Surrogate-model predictions

Calculations on the Ta_Hf-Cr_i complex in monoclinic HfO2 (P21/c) with ML-HSE06 yield a binding energy in the neutral charge state of 0.56 eV.